ML-r²SCAN+rVV10 with HSE06 band edges gives Ir(001) bonded to wurtzite-structured AlN(11−20) an electron barrier of 3.33 eV.

ML-r²SCAN+rVV10 with HSE06 band edges predicts that Au(001) bonded to X1 oxyorthosilicate-structured La2SiO5(100) has an electron barrier of 3.62 eV.

ML-r²SCAN+rVV10 with HSE06 band edges gives TiAl(101) bonded to GeO2(110) (rutile type) an electron barrier of 0.48 eV.

ML-r²SCAN+rVV10 with HSE06 band edges gives In(101) on LiCl(110) (rock salt structure) an electron barrier of 3.70 eV.

ML-r²SCAN+rVV10 with HSE06 band edges predicts that Bi(0001) bonded to rhombohedral trifluoride-structured AlF3(11−20) has an electron barrier of 1.52 eV.

ML-r²SCAN+rVV10 with HSE06 band edges predicts that CoAl(110) on MgAl2O4(001) (spinel structure) has an electron barrier of 3.35 eV.

ML-r²SCAN+rVV10 with HSE06 band edges predicts that Al(001) bonded to La-terminated X1 oxyorthosilicate-structured La2SiO5(010) has an electron barrier of 1.79 eV.

ML-r²SCAN+rVV10 with HSE06 band edges gives Tl(0001) bonded to Ga2O3(010) (β-gallia type) an electron barrier of 1.15 eV.

ML-r²SCAN+rVV10 with HSE06 band edges gives TiN(001) bonded to matlockite-structured LaOBr(001) an electron barrier of 0.48 eV.

ML-r²SCAN+rVV10 with HSE06 band edges predicts that Os(0001) bonded to C(110) (diamond type) has an electron barrier of 4.18 eV.

ML-r²SCAN+rVV10 with HSE06 band edges predicts that Pt(001) bonded to β-YF3-structured YF3(001) has an electron barrier of 5.38 eV.

ML-r²SCAN+rVV10 with HSE06 band edges predicts that Ta(110) bonded to monoclinic tungsten trioxide-structured WO3(010) has an electron barrier of -0.17 eV.